ML-r²SCAN+rVV10 predicts that H26 La14 N4 [P-1] has a universal anisotropy index A^U of 0.44.

ML-r²SCAN+rVV10 predicts that cubic Cs2PbCl6(111)/orthorhombic Al2TiO5(011) has a shortest nearest-neighbour distance across the interface of 2.66 Å.

ML-r²SCAN+rVV10 with HSE06 band edges gives a vacant S site in Li3 S4 Ta1 [P-43m] (optimal growth conditions for forming the defect) (remark: further charges may be stable) a formation energy at the VBM for charge state +1 of 1.23 eV.

ML-r²SCAN shifted to the HSE06 gap gives Ba6LaY(BO3)6 [R-3] an absorption threshold for vertical transitions at α = 1 μm⁻¹ of 6.51 eV.